Surrogate-model predictions for possibly hypothetical materials.

[ML-r²SCAN+rVV10] Pmmm KAuO2(011) on R-3m Sb(0001) (remark: this method failed a lab check): interfacial work of separation = 0.4 J/m2
[ML-r²SCAN+rVV10] CdBr2(0001) [4H polytype] covered by ZnAl2Se4(100) (remark: this method failed a lab check): interfacial work of separation = 0.1 J/m2
[ML-r²SCAN+rVV10] TlI(001) covered by La3TaO7(110) (remark: this method failed a lab check): interfacial work of separation = 0.8 J/m2
[ML-r²SCAN+rVV10] Fm-3m TiN(100) on C2/m NbAs2(20-1), fit 4 (remark: this method failed a lab check): interfacial work of separation = 1.3 J/m2
[ML-r²SCAN+rVV10] Pm-3m LuMg(100) on P63mc ZnO(11-20) (remark: this method failed a lab check): interfacial work of separation = 3.8 J/m2
[ML-r²SCAN+rVV10] CaCN2(01-12) covered by ZrSi2(010) (remark: this method failed a lab check): interfacial work of separation = 1.0 J/m2
[ML-r²SCAN+rVV10] Ta2GaC(0001) covered by BaCu2S2(100) (remark: this method failed a lab check): interfacial work of separation = 3.3 J/m2
[ML-r²SCAN+rVV10] LaCuOSe(101) covered by PrOBr(001) (remark: this method failed a lab check): interfacial work of separation = 0.4 J/m2
[ML-r²SCAN+rVV10] Si(110) covered by Ge4As2Te7(0001), lattice match 2 (remark: this method failed a lab check): interfacial work of separation = 0.9 J/m2
[ML-r²SCAN+rVV10] P42/mnm IrO2(101) on Cmcm Pd3S(110), fit 3 (remark: this method failed a lab check): interfacial work of separation = 2.0 J/m2
[ML-r²SCAN+rVV10] hexagonal Si3N4(11-20) covered by Al5C3N(0001) (remark: this method failed a lab check): interfacial work of separation = 2.1 J/m2
[ML-r²SCAN+rVV10] PdSe2(001) covered by AlAs(110) (remark: this method failed a lab check): interfacial work of separation = 0.4 J/m2